CaBeInSiAs (P3m1) was studied in ML-r2SCAN meta-GGA, where its formation energy per atom equals -0.5 eV atom⁻¹. Within ML-HSE06+SOC, In0.0625Ga0.9375P/Al0.25Ga0.75As0.9375P0.0625 on InAs0.625P0.375(001) (remark: this method failed a lab check) is found to have a conduction band offset of the second layer with respect to the first layer of 0.1 eV. The (111) surface of Tl2CuNbS4 (Fddd) was studied in an ML model of the study of adsorption in HSE06+D4 (starting from r²SCAN+rVV10's structures), where its HSE06+D4 adsorption energy of sulfur equals 0.7 eV. Pb2CdRuO6 (Fmm2) was studied in ML-HSE06 hybrid DFT, where its estimated energy band gap equals 0.4 eV. Within ML-r²SCAN+rVV10, cubic SrCl2(111) deposited on zinc-blende AlSb(110) (remark: this method failed a lab check) is found to have a work of separation of 0.3 J/m^2. a rhombohedral Sr3P2O8(01-12)/cubic Lu2O3(110) junction was studied in ML-r²SCAN+rVV10 with HSE06 band edges, where its valence band offset of the film with respect to the substrate equals -1.0 eV. Within ML-r2SCAN meta-GGA, the (111) surface of La6SmSc3Ga9Pt (I4mm) is found to have an E_vac − E_F of 3.3 eV. YCo(BO3)2 (P-31c) was studied in ML-r²SCAN+U and HSE06, where its static ε_r equals 10. C4H6S4 (P21/c) was studied in ML-r²SCAN+rVV10 (remark: without LO-TO splitting), where its highest optical phonon frequency at Γ equals 3019 cm-1. Within ML-r²SCAN with HSE06 band edges, Zn on F-terminated diamond(001) (remark: this method failed a lab check) is found to have an n-type barrier height of 1.3 eV. Ra2Sc2S5 (Pbam) was studied in ML-r2SCAN meta-GGA, where its electronic contribution to the dielectric constant equals 5.7. the Fe(110)–1L-SnS2 interface was studied in ML-r²SCAN+rVV10 with HSE06 band edges (remark: this method failed a lab check), where its n-type barrier height equals 0.8 eV. Within ML-HSE06 hybrid DFT, the (100) surface of BaEr2O4 (Pnma) (from the bulk band edges) (remark: 4f levels left out) is found to have an ionisation energy of 3.8 eV. non-crystalline Ge58Se22S20 (at.%) was studied in ML-r²SCAN with HSE06's shift (remark: a learned potential made the glass; this method failed a lab check), where its estimated Tauc-plot optical bandgap equals 0.6 eV. tetragonal YSi2(101) deposited on orthorhombic GdAlO3(110) was studied in ML-r²SCAN+rVV10 (remark: this method failed a lab check), where its work of separation equals 1.5 J/m^2. Within ML-r²SCAN+rVV10, K2Cu2MnSe4 (P42/mcm) is found to have an estimated energy band gap of 0.0 eV.